# Machine-learning estimates for known or invented materials (not first-principles results)

| Crystal | Symmetry | System | Theory | Remark | Result |
|---|---|---|---|---|---|
| Cu2CdSiTe4(001) covered by TaS2(0001) | - | - | ML-r2SCAN+rVV10 | this method failed a lab check | work of separation (WoS) 0.54 J m⁻² |
| NaP | P212121 | - | ML-r2SCAN+rVV10 | - | estimated band gap 1.15 eV |
| ZnSe/Al0.5625Ga0.4375As0.0625Sb0.9375 interface, (001) orientation, at the in-plane lattice constant of GaSb | - | - | ML-HSE06+SOC | this method failed a lab check | conduction band lineup (second layer measured from the first layer) 0.83 eV |
| Na(110) on La2SiO5(100) (X1 oxyorthosilicate structure) | - | - | ML-r2SCAN+rVV10 | this method failed a lab check | interfacial cleavage energy 0.65 J m⁻² |
| a-La0.47Si0.29Al0.24O1.645 | - | - | an ML model of a learned potential | - | volumetric mass density 4.58 g/cm^3 |
| In0.125Ga0.875As0.8125P0.1875/AlxGa1−xAs (x = 0.1875) interface, (110) orientation, at the in-plane lattice constant of GaAs | - | - | ML-HSE06+SOC | this method failed a lab check | conduction band lineup (second layer measured from the first layer) 0.15 eV |
| AgMo6Te8 | R-3 | Te–Ag exchange defect, charge: 0 | ML-r2SCAN+rVV10 | - | energy required to interchange two atoms on nearby lattice sites 2.33 eV |
| a-Si0.67Mg0.13Ti0.11Al0.09O1.825 | - | - | an ML model of a learned potential | - | volumetric mass density 2.39 g/cm^3 |
| TaV2Pt | Ama2 | - | ML-r2SCAN meta-GGA | - | estimated band gap 0.00 eV |
| a-Zr0.48Al0.23B0.22Zn0.07O1.705 | - | - | ML-r2SCAN with HSE06's shift | a learned potential made the glass; this method failed a lab check | estimated Tauc gap energy ET 5.33 eV |
| Li7Mg6BrN6 | P21/c | - | ML-r2SCAN meta-GGA | - | electronic part of the relative permittivity at the r²SCAN level 4.54 |
| Cs3Mg2H7 | P21/m | - | ML-r2SCAN meta-GGA | - | G 11.4 GPa |
| Ca5Sb3 on Cd2SeTe(001) | - | - | ML-r2SCAN meta-GGA | - | specific interface energy γi -1.36 J m⁻² |
| In0.4375Al0.5625As/InAs0.125P0.875 on GaAs(110) | - | - | ML-HSE06+SOC | this method failed a lab check | conduction band lineup (second layer measured from the first layer) -0.27 eV |
| Bi3SCl7 | Cm | - | ML-r2SCAN+U+rVV10 | - | mh 3.11 m_0 |
| Pt | I4/mmm | single molybdenum impurity atom | ML-r2SCAN meta-GGA | - | heat of solution ΔH_sol from the pure element -1.85 eV |